tetragonal Sn(110) deposited on tetragonal Hf2Si(211)
functional: ML-r2SCAN+rVV10
remark: this method failed a lab check
interfacial work of separation: 2.37 J/m^2

trigonal Sr2Ti4Si12Pd3Pt13 in #164
functional: ML-r2SCAN
unscreened plasma frequency: 2.72 eV

monoclinic Na2MnSi2O6 in #12
functional: ML-r2SCAN+U
valence-band hole effective mass: 16.4 mₑ

cubic NiAl(110) on chalcopyrite AgInTe2(110)
functional: ML-r2SCAN+rVV10 with HSE06 band edges
remark: this method failed a lab check
n-type Schottky barrier: -0.07 eV

BaZn(TeO3)2 in R-3
functional: ML-r2SCAN
r2SCAN high-frequency relative permittivity: 3.78

Lu6Cd3GaSe13 in Aem2
functional: ML-r2SCAN
shear modulus of elasticity: 24.2 GPa

orthorhombic Ba2Sr2In3 in #60
functional: ML-PBEsol
shear modulus of elasticity: 12.2 GPa

hexagonal BaNb3Ag2AsS7 in #187
functional: ML-r2SCAN+rVV10
shear modulus of elasticity: 26.8 GPa

cubic Mg6ZnAsSe2 in #225
functional: ML-r2SCAN
shear modulus of elasticity: 20.9 GPa

gold, Se in dilute solid solution
functional: ML-r2SCAN
solution enthalpy referenced to the pure solute element: 1.04 eV

Zr2Nb2C3 in P4/mmm
functional: ML-r2SCAN, from the Fermi surface
mean free-carrier plasma frequency ωpl: 3.88 eV

Mg3Ga7 in Cmcm
functional: ML-r2SCAN
unscreened plasma frequency: 6.00 eV